Task: estimate the ML-DFT (r2SCAN) result for amorphous Si40La27Al22Ti11 oxide (remark: a learned potential made the glass).
Answer: predicted gap with tail states 3.55 eV

Q: What does ML-DFT (r2SCAN) give for amorphous Si71La24Al5 oxide (remark: a learned potential made the glass)?
A: The predicted gap with tail states is 4.50 eV.

Task: estimate the ML-r²SCAN+D3 result for non-crystalline GaSiSeS (atomic ratio Ga:Si:Se:S = 13:19:24:44) (remark: a learned potential made the glass).
Answer: predicted band gap E_g excluding band-tail states 2.23 eV

Q: What does ML-r²SCAN+D3 give for amorphous Si21Se33Te46 (remark: a learned potential made the glass)?
A: The predicted band gap E_g excluding band-tail states is 1.38 eV.

Task: estimate the ML-hybrid DFT (HSE06) result for amorphous Ga41Te35Se24 (remark: a learned potential made the glass).
Answer: predicted band gap E_g excluding band-tail states 1.99 eV

Q: What does ML-hybrid DFT (HSE06) give for non-crystalline GaGeSeS (atomic ratio Ga:Ge:Se:S = 21:20:14:45) (remark: a learned potential made the glass)?
A: The predicted band gap E_g excluding band-tail states is 2.59 eV.

Task: estimate the ML-r²SCAN+D3 result for non-crystalline GeSiTe (atomic ratio Ge:Si:Te = 21:66:13) (remark: a learned potential made the glass).
Answer: predicted band gap E_g excluding band-tail states 1.48 eV

Q: What does ML-DFT (r2SCAN) give for non-crystalline Ta–Si–Al–O (20.3 at.% Ta, 5.8 at.% Si, 4.6 at.% Al and 69.3 at.% O) (remark: a learned potential made the glass)?
A: The predicted gap with tail states is 3.70 eV.